1. Ti5Hf4Ir (010) (Immm): ML-DFT-r2SCAN surface energy γ 1.93 J/m²